Surrogate-model predictions

* BeO (space group P63mc), Mo migration by the interstitial mechanism, wurtzite, charge +4: ML-predicted HSE06 migration barrier 2.41 eV